At the ML-r2SCAN meta-GGA level, LaNd3(BO3)4 (space group R32) (remark: 4f levels left out) shows a predicted dE_g^dir/d ln V of -5.86 eV. At the ML-r2SCAN meta-GGA level, tetragonal NiFeZr$_2$Sb$_2$ (space group #122) shows a predicted dE_g^dir/d ln V of -1.11 eV. At the ML-r2SCAN+U level, monoclinic Cu$_2$Mg$_2$CaSr$_3$Sb$_4$O$_{18}$ (space group #8) shows a predicted dE_g^dir/d ln V of -0.35 eV. According to ML-r2SCAN meta-GGA, monoclinic KTaB$_2$O$_6$ (space group #8) has a predicted dE_g^dir/d ln V of -1.91 eV.